Estimates, from a fitted model

# ML-estimated thermal expansion coefficient α [10⁻⁶/K]; ML-estimated compression modulus [GPa]
CuFeDySrO5 | 13 120
OsZr2Se | 7.9 154
Al0.4Sc0.6N | 7.7 200
Y0.51Hf0.49Al3 (Pm-3m) | 14 90
Cr2Mg2SrC2O10 | 11 116
In2Er2BaO7 | 10 145
DyPH6 | 18 40.8
ScSb2Ag | 16 71
Al1.002In0.0012Fe0.0018HO2 (Pnma) | 8 146
In6SnTe10 | 13 25.1
Re0.01Pt0.99 | 9 290
In0.05Sn0.95 | 20 49.3
Ti3SnO8 | 6.9 206
ZrSnO4 | 4.2 199
BaTlLaSe4 | 15 32.5
NaYbW2O8 (C2/c) | 10 119